Estimates for ideal, clean interfaces

1. P42/n Zr3Si(100) on Pa-3 FeS2(100): estimated r2SCAN+rVV10 (remark: this method failed a lab check: work of separation) interface separation energy 3.31 J/m2
2. cubic NiMnSb (111)/hexagonal ZnO (0001)A stack: estimated r2SCAN+rVV10 (remark: this method failed a lab check: work of separation) interface separation energy 2.95 J/m2
3. L21 Co$_2$FeAl (110)/half-Heusler TmNiSb (110) stack: estimated r2SCAN+rVV10 (remark: this method failed a lab check: work of separation) interface separation energy 2.82 J/m2
4. I4/mcm Ni2B(101) on I41md NbP(103): estimated r2SCAN+rVV10 interface separation energy 3.27 J/m2
5. tetragonal W$_2$B (001)/orthorhombic RuGa$_2$ (001) stack: estimated r2SCAN+rVV10 (remark: this method failed a lab check: work of separation) interface separation energy 4.58 J/m2
6. Pnma AlO2H(100) on Pnma ThSe2(101): estimated r2SCAN+rVV10 interface separation energy 0.57 J/m2
7. cubic V$_3$Sb (100)/monoclinic NbAs$_2$ (10$\bar{1}$) stack: estimated r2SCAN+rVV10 interface separation energy 2.71 J/m2
8. cubic NaCl (100)/orthorhombic PdF$_4$ (010) stack: estimated r2SCAN+rVV10 interface separation energy 0.65 J/m2
9. tetragonal TeO$_2$ (100)/rhombohedral KLaO$_2$ (10$\bar{1}$4) stack: estimated r2SCAN+rVV10 interface separation energy 0.73 J/m2
10. monoclinic TaSe$_3$ (001)/cubic LaSn$_3$ (100) stack: estimated r2SCAN+rVV10 interface separation energy 1.43 J/m2
11. hexagonal LaZn$_5$ (11$\bar{2}$1)/orthorhombic Ca$_2$Ge (100) stack: estimated r2SCAN+rVV10 (remark: this method failed a lab check: work of separation) interface separation energy 1.52 J/m2
12. rhombohedral BaSnF6(10-10) covered by fcc Ni(100): estimated r2SCAN+rVV10 (remark: this method failed a lab check: work of separation) interface separation energy 0.5 J/m2
13. P6322 Ni3N(0001) on P63/mmc RhTe(10-10): estimated r2SCAN+rVV10 interface separation energy 2.27 J/m2
14. hexagonal ZrB$_2$ (0001)/cubic TiC (100) stack: estimated r2SCAN+rVV10 interface separation energy 3.93 J/m2
15. B2 ErMg (110)/fcc Cu (100) stack: estimated r2SCAN+rVV10 interface separation energy 2.95 J/m2
16. cubic BaNbO$_3$ (100)/half-Heusler DyNiSb (100) stack: estimated r2SCAN+rVV10 (remark: this method failed a lab check: work of separation) interface separation energy 1.86 J/m2
17. cubic AuZn (110)/tetragonal BiOI (001) stack: estimated r2SCAN+rVV10 (remark: this method failed a lab check: work of separation) interface separation energy 0.35 J/m2
18. orthorhombic LaGaO$_3$ (100)/perovskite KMgH$_3$ (110) stack: estimated r2SCAN+rVV10 interface separation energy 2.13 J/m2
19. cubic LaPb$_3$ (110)/orthorhombic Sr$_2$Ta$_2$O$_7$ (010) stack: estimated r2SCAN+rVV10 (remark: this method failed a lab check: work of separation) interface separation energy 0.92 J/m2
20. Fd-3m ZrMo2(100) on Pm-3m VRh3(100): estimated r2SCAN+rVV10 interface separation energy 5.24 J/m2
21. P-3m1 TiTe2(0001) on R-3m RbTmS2(10-14): estimated r2SCAN+rVV10 (remark: this method failed a lab check: work of separation) interface separation energy 0.31 J/m2
22. hexagonal LaGa$_2$ (0001)/cubic K$_2$SiF$_6$ (111) stack: estimated r2SCAN+rVV10 (remark: this method failed a lab check: work of separation) interface separation energy 0.31 J/m2
23. monoclinic NbTe$_2$ (10$\bar{1}$)/hexagonal Ru$_7$B$_3$ (10$\bar{1}$0) stack: estimated r2SCAN+rVV10 interface separation energy 2.18 J/m2
24. P4/nmm NdOCl(001) on Immm Na2PtO2(001): estimated r2SCAN+rVV10 interface separation energy 0.36 J/m2
25. hexagonal CdS (11$\bar{2}$0)/monoclinic Zn$_3$Mo$_2$O$_9$ (101) stack: estimated r2SCAN+rVV10 interface separation energy 0.47 J/m2
26. mullite-type Bi$_2$Al$_4$O$_9$ (010)/columbite CaNb$_2$O$_6$ (100) stack: estimated r2SCAN+rVV10 interface separation energy 0.83 J/m2
27. tetragonal TaO$_2$ (110)/ferroelectric orthorhombic HfO$_2$ (100) stack: estimated r2SCAN+rVV10 (remark: this method failed a lab check: work of separation) interface separation energy 1.88 J/m2
28. I4/mmm Y2BiO2(103) on C2/m Sc2Si2O7(110): estimated r2SCAN+rVV10 (remark: this method failed a lab check: work of separation) interface separation energy 1.05 J/m2
29. bcc Ta (110)/rhombohedral LaCuO$_2$ (01$\bar{1}$2) stack: estimated r2SCAN+rVV10 (remark: this method failed a lab check: work of separation) interface separation energy 2.6 J/m2
30. CsCl-type ThTe (110)/hexagonal LaCu$_2$ (10$\bar{1}$0) stack: estimated r2SCAN+rVV10 interface separation energy 2.15 J/m2
31. trigonal Ta$_2$C (0001)/tetragonal Hf$_2$Si (101) stack: estimated r2SCAN+rVV10 interface separation energy 4.28 J/m2
32. MoSi2-type TaNi$_2$ (112)/tetragonal NiF$_2$ (110) stack: estimated r2SCAN+rVV10 (remark: this method failed a lab check: work of separation) interface separation energy 1.3 J/m2